Output of a DFT surrogate for known or invented materials (not calculations)

We ran ML-r²SCAN on a BeY/a-ZrO₂ stack, with 4.5 interfacial O atoms per nm² (remark: a learned potential made the glass; this method failed a lab check) and found that its gate electrode EWF is 3.50 eV.
We ran ML-r²SCAN on a largely disordered AgZr/a-HfO₂ stack, with 7 interfacial O atoms per nm² (remark: a learned potential made the glass; this method failed a lab check) and found that its gate electrode EWF is 3.73 eV.
We ran ML-r²SCAN on a crystalline WMg/a-Al₂O₃ stack, with 7 interfacial O atoms per nm² (remark: a learned potential made the glass; this method failed a lab check) and found that its gate electrode EWF is 3.40 eV.
We ran ML-r²SCAN on a crystalline CdNb/a-Al₂O₃ stack, with 4.5 interfacial O atoms per nm² (remark: a learned potential made the glass; this method failed a lab check) and found that its gate electrode EWF is 4.28 eV.
When a PdTi/a-Al₂O₃ stack, with 4.5 interfacial O atoms per nm² is calculated with ML-r²SCAN (remark: a learned potential made the glass; this method failed a lab check), the gate electrode EWF is 4.26 eV.
When a crystalline NbTaC₂/a-ZrO₂ stack, with 7 interfacial O atoms per nm² is calculated with ML-r²SCAN (remark: a learned potential made the glass; this method failed a lab check), the gate electrode EWF is 3.94 eV.
We ran ML-r²SCAN on an Au₃Nb/a-ZrO₂ stack (remark: a learned potential made the glass; this method failed a lab check) and found that its gate electrode EWF is 4.53 eV.
When a FeNi/a-ZrO₂ stack is calculated with ML-r²SCAN (remark: a learned potential made the glass; this method failed a lab check), the gate electrode EWF is 4.34 eV.
When a GaSc/a-SiO₂ stack is calculated with ML-r²SCAN (remark: a learned potential made the glass; this method failed a lab check), the gate electrode EWF is 3.52 eV.
When Ga3Au on amorphous HfO2 is calculated with ML-r²SCAN (remark: a learned potential made the glass; this method failed a lab check), the gate electrode EWF is 3.85 eV.
When a Co₃Au/a-Al₂O₃ stack is calculated with ML-r²SCAN (remark: a learned potential made the glass; this method failed a lab check), the gate electrode EWF is 4.63 eV.
We ran ML-r²SCAN on Co3V on amorphous ZrO2 (remark: a learned potential made the glass; this method failed a lab check) and found that its gate electrode EWF is 4.29 eV.